## Sn4NiLa2 in P-4m2, #115
ML-r2SCAN+rVV10 results
intraband plasma frequency: 3.32 eV

## Ga2SbP in P63/mmc, #194
ML-r2SCAN results
intraband plasma frequency: 1.83 eV

## Sr6MnN in C2/m
ML-r2SCAN+rVV10 results
intraband plasma frequency: 1.76 eV

## PtErSi in Pnma, #62
ML-r2SCAN results
intraband plasma frequency: 4.16 eV